Estimated by a model fitted to DFT

Task: estimate the surrogate HSE06 result for B occupying one Hf site paired with a single Li atom replacing Hf at nearest-neighbour distance in monoclinic HfO2 (remark: shallow levels aren't counted).
Answer: +2/+1 ionization level above the VBM 0.58 eV